Machine-learning estimates, not calculations

{"formula": "film of Zr5Al3C(10-11) on RbHoSe2(10-14)", "xc": "ML-estimated r2SCAN+rVV10", "remark": "this method failed a lab check: work of separation", "ideal work of separation [J m⁻²]": 1.3}